| Formula | Symmetry | Functional | Plasma frequency [eV] |
|---|---|---|---|
| La6CaTi2 | Fmmm | ML-DFT (r2SCAN) | 2.4 |
| intermetallic Cr2CuCo | No. 47 | ML-DFT (r2SCAN) | 3.2 |
| intermetallic Ba2IrGa | No. 38 | ML-r2SCAN+rVV10 | 2.7 |
| HfNZn11 | C2/m | ML-DFT (r2SCAN) | 4.6 |
| chromium ruthenium sulfide (Cr2RuS5) | No. 31 | ML-r2SCAN+rVV10 | 0.8 |
| intermetallic CaTh4Pd15 | No. 123 | ML-DFT (r2SCAN) | 3.5 |
| intermetallic Cu17Sn2 | No. 166 | ML-DFT (r2SCAN) | 6.0 |
| intermetallic Ca4RhAg | No. 15 | ML-DFT (r2SCAN) | 2.8 |
| intermetallic MnBeAl2Pd12 | No. 225 | ML-DFT (r2SCAN) | 4.5 |
| Hf4Fe3Ni | Pmmm | ML-DFT (r2SCAN) | 4.2 |
| intermetallic Sr3Al7In4 | No. 12 | ML-DFT (r2SCAN) | 3.7 |
| calcium rhodium oxide (Ca6RhO2) | No. 12 | ML-r2SCAN+rVV10 | 2.6 |